Properties predicted by machine learning for possibly hypothetical materials:

When an Ag antisite on the Ti site (Ag_Ti) in Ag2Rh2TiS6 (C2/m, No. 12) is calculated with ML-r²SCAN with HSE06 band edges (remark: further charges may be stable), the transition level above valence band (0/-1) is 0.39 eV.
We ran ML-r²SCAN+rVV10 with HSE06 band edges on N on S's site in BS2 (P21/c) (remark: further charges may be stable) and found that its transition level above valence band (0/-1) is 1.17 eV.
When a vacancy on the Cu sublattice (V_Cu) in Cu2MgSiTe2Se2 (C2, No. 5) is calculated with ML-HSE06 (remark: further charges may be stable), the transition level above valence band (0/-1) is 0.07 eV.
When W on Ta's site in Ta2O5 (Cm) is calculated with ML-HSE06 (remark: further charges may be stable), the transition level above valence band (0/-1) is 4.40 eV.
We ran ML-r²SCAN with HSE06 band edges on a vacancy on the Ag sublattice (V_Ag) in Sr9Ag2Zn4O14 (C2/m, No. 12) (remark: further charges may be stable) and found that its transition level above valence band (0/-1) is 0.93 eV.
We ran ML-HSE06 on a vacancy on the S sublattice (V_S) in AgAl3As2S2 (P-4m2, No. 115) (remark: further charges may be stable) and found that its transition level above valence band (0/-1) is 1.45 eV.
When O on F's site in YGeF7 (Pmmn) is calculated with ML-HSE06 (remark: further charges may be stable), the transition level above valence band (0/-1) is 3.93 eV.
We ran ML-r²SCAN with HSE06 band edges on P-site Pb (Pb_P) in BaRu2P2 (P3221, No. 154) (remark: further charges may be stable) and found that its transition level above valence band (0/-1) is 0.00 eV.
We ran ML-HSE06 on a S antisite on the Fr site (S_Fr) in Fr4HfS4 (I-42m, No. 121) (remark: further charges may be stable) and found that its transition level above valence band (0/-1) is 1.19 eV.
We ran ML-HSE06 on S-site C (C_S) in P-phase Cu2MoS4 (remark: further charges may be stable) and found that its transition level above valence band (0/-1) is 1.32 eV.
We ran ML-HSE06 on P on S's site in Ni2HfS4 (I-42m) (remark: further charges may be stable) and found that its transition level above valence band (0/-1) is 0.91 eV.
We ran ML-HSE06 on Ca vacancy in CaGeO3 (P-1) (remark: further charges may be stable) and found that its transition level above valence band (0/-1) is 1.49 eV.